Estimated by a model fitted to DFT

We ran ML-r2SCAN+rVV10 on TiAl(101) on top of GdGaO3(001) (remark: this method failed a lab check: work of separation) and found that its W_sep is 2.29 J m⁻². When a Ni(111)/M′-fergusonite-structured YTaO4(010) stack is calculated with ML-r2SCAN+rVV10 (remark: this method failed a lab check: a work of adhesion's change between two substrates), the W_sep is 1.04 J m⁻².